Calculated results with some random noise added

| Crystal | Symmetry | Case | Method | Transition level above valence band (-2/-3) [eV] |
|---|---|---|---|---|
| monoclinic zirconia | P2$_1$/c | niobium-calcium pair (Nb$_{\mathrm{Zr}}$–Ca$_{\mathrm{Zr}}$) | approximate DFT-HSE06 | 4.37 |